* amorphous Se43Ge42Si15 oxide: ML-r2SCAN+rVV10 (remark: a learned potential made the glass) density (d) 3.8 g/cm3
* amorphous Co50B30W20: ML-DFT-r2SCAN (remark: a learned potential made the glass) density (d) 11.4 g/cm3
* amorphous W67La33: ML-DFT-r2SCAN (remark: a learned potential made the glass) density (d) 12.2 g/cm3
* P24Se30Te46 glass: ML-r2SCAN+rVV10 (remark: a learned potential made the glass) density (d) 4.7 g/cm3